Estimated by a model fitted to DFT

[ML-estimated r2SCAN+rVV10] NbIr(110) (P4/mmm)/Pt₂Te₃(0001) (R3̄m): work of separation W_sep = 2.15 J/m2